Machine-learning estimates, not calculations

Compound & Theory & Remark & Ideal work of separation [J m-2] \\
\hline
PaIr3(100) (Pm-3m) on a TiC(100) (Fm-3m) substrate & estimated r2SCAN+rVV10 & - & 3.33 \\
NbB(010) (Cmcm) on an InTaO4(010) (P2/c) substrate & estimated r2SCAN+rVV10 & this method failed a lab check: work of separation & 3.2 \\